# Predictions of a model fitted to DFT for real and hypothetical materials (not calculations)

KNbS3/SrSnO3 on Ba0.5Ca0.5Zr0.5Hf0.5O3(001) by an ML model of a dielectric-dependent hybrid + SOC (remark: this method failed a lab check) → VBM of KNbS3 relative to SrSnO3 0.74 eV
Ac6SbSe5 in C2/m by ML-r2SCAN+rVV10 → Drude plasma energy ħΩ_p 4.05 eV
Ba5NiO2 in C2/m, neutral O vacancy, O-rich by ML-r2SCAN → formation enthalpy 5.74 eV
MnSe2SnO6 in R3, no. 146 by ML-r2SCAN+U → K_0 50.5 GPa
KH in Pm-3m, no. 221 by ML-r2SCAN+rVV10 → predicted energy band gap 3.62 eV
glassy GeGaWOx (Ge:Ga:W = 63:25:12) by ML-r2SCAN (remark: a learned potential made the glass) → static dielectric constant ε_0 7.07
Cs16Li2Ti8O25 in P31m, no. 157 by ML-r2SCANh → ε_∞ 2.91
BaGaPO in P3m1, no. 156 by ML-r2SCAN+rVV10 → average lattice thermal conductivity κ_L at 300 K without isotope scattering (Boltzmann transport equation, r2SCAN) 5.8 W/m·K
Zr5Al in P-62m, no. 189 by ML-r2SCAN → K_0 99 GPa
Pm-3m KZnF3(110) on Fd-3m Ge(110) by ML-r2SCAN+rVV10 (remark: this method failed a lab check) → separation work 0.92 J/m^2
double perovskite Sr2BiYO6, at 300 kelvin by ML-r2SCAN → isotopically pure κ_ph 3.3 W/m·K
Ta6V3Zn5Ni16(10-13) surface in P321, no. 150 by ML-RPBE → E_ads of OH (RPBE) -1.40 eV
Hf8Sn3Te17 in Cm, no. 8 by ML-HSE06 → predicted energy band gap 0.00 eV
Nb4P3 in I-43d, (310) surface by ML-r2SCAN → E_vac − E_F 3.99 eV
ScCrB4 in Pbam, B and Cr on each other's sites, charge: 0 by ML-r2SCAN → site-exchange energy for two neighboring atoms 5.24 eV
LaGd3V4O16(010) surface in C222, no. 21, from the bulk band edges by ML-HSE06 → VBM depth below vacuum 8.74 eV